A fitted model's guesses for real and hypothetical materials (not first-principles results)

GeO2(100) (rutile structure) with a Sr(001) overlayer | ML-r2SCAN+rVV10 | interlayer distance at the interface 1.21 Å